Estimates from a network trained on simulations for possibly hypothetical materials (not calculations):

Crystal & Symmetry & Case & Theory & Result \\
\hline
orthorhombic InK$_2$RbSb$_2$ & Ibam, #72 & 300 K & ML-r²SCAN+rVV10 & phonon thermal conductivity of the isotopically pure crystal 0.81 W/m·K \\
orthorhombic Be$_2$GeO$_4$ & Pnna, #52 & one beryllium and one germanium atom with their lattice sites swapped, charge: 0 & ML-DFT (r2SCAN) & formation energy of a close antisite pair 1.55 eV \\
YScSiO5 & C2/c & Y and Si on each other's sites, charge: 0 & ML-DFT (r2SCAN) & formation energy of a close antisite pair 4.33 eV \\
Li2SrPuO4 & P2/m & - & ML-DFT (r2SCAN) & effective mass of electrons 9.7 m₀ \\